None of the values below was calculated or measured; each is a machine-learned estimate of what the named method would yield. Some random noise has been added.

With the estimated r2SCAN functional, the segregation energy (dopant energy at the best interface site minus that inside the semiconductor) for a single Hf interstitial where alpha-FeSi2 (tetragonal) meets Ge(001) (remark: an idealized interface) works out to -3.9 eV.
[estimated HSE06] The pair stabilization energy (energy saved by combining two neutral defects into a neutral complex) for a single Br atom replacing S adjacent to the Nb adatom in monolayer MoS2 is 3.0 eV.
Note on Nb(110) on polar orthorhombic hafnia-type ZrO2(210) with 2.6 H atoms per square nanometre between them (remark: this method failed a lab check: a work of adhesion's change between two substrates): impurity-modified work of separation with estimated r2SCAN+rVV10 is 1.57 J/m2.
Estimated dopant segregation energy (best interface site relative to the semiconductor interior, negative if the interface is preferred) for the amorphous La0.6Al0.4O1.5/Ge(001) heterointerface hosting Si on the Ge sublattice (remark: an idealized interface; a learned potential made the glass) (estimated r2SCAN): -1.9 eV.
With the estimated HSE06 functional, the neutral-state binding energy for the 1NN complex of interstitial Mn with As on the O sublattice in ZnO (P63mc) works out to 2.6 eV.
With estimated HSE06, the attachment energy (one extra neutral interstitial joining a neutral cluster, positive if bound) for a vacancy whose nearest neighbours include one Be in Ge with the B_i defect attached is 5.2 eV.
Estimated HSE06 | the first-neighbour pair formed by an adsorbed Cr atom and an adsorbed F atom in monolayer MoS2 | neutral-pair binding energy | about 3.9 eV
In the estimated HSE06 description of a vacancy whose nearest neighbours include three In and one Be in Si (Fd-3m) (remark: all defects neutral), the total vacancy-dopant binding energy is 6.16 eV.
Method: estimated HSE06; property: neutral-pair binding energy (positive when the pair is more stable than its separate neutral parts); structure: Sb occupying one Mo site immediately neighbouring an adsorbed Cr atom in monolayer MoS2; value: 3.33 eV.
Checked the estimated HSE06 complex binding energy (sum of the two neutral formation energies minus that of the neutral pair) for Na on the Si sublattice and Sr on the Si sublattice in adjacent positions in the SiGe, ordered as zinc blende (the real alloy is random) lattice and got 2.1 eV.
The estimated r2SCAN result for the segregation energy per dopant atom of Ru at an interstitial site at the YPb2 (relaxed from COD 1523371)/Si(001) interface (remark: an idealized interface) is -2.0 eV.
As for substitutional F on the Ge site in the first coordination shell of substitutional Ag on the Si site in SiGe, ordered as zinc blende (the real alloy is random), the binding energy (drop in energy from two distant neutral defects to one neutral pair) with estimated HSE06 comes out at 2.3 eV.
Going by estimated r2SCAN, the relaxed work of adhesion for the Ta(110)/tetragonal zirconia-type HfO2(101) interface with C at a coverage of 0.56 ML (remark: not checked against measurements) should be about 0.9 J/m².
Estimated r2SCAN predicts the relaxed interfacial work of separation for an overlayer of Cd(0001) on TiO2-ended cubic perovskite-type BaTiO3(001) with 2.1 atoms/nm² of C at the buried interface (remark: not checked against measurements) to be about 0.34 J/m2.
Going by estimated HSE06, the neutral-state binding energy for a single Nb interstitial next to a single Nb interstitial in GaN (P63mc) should be 2.6 eV.
In the case of substitutional Te at the interface of ZrGa on Si(110) (remark: an idealized interface), the minimum segregation energy (interface minus semiconductor interior, at the most favourable site) from estimated r2SCAN is -2.0 eV.
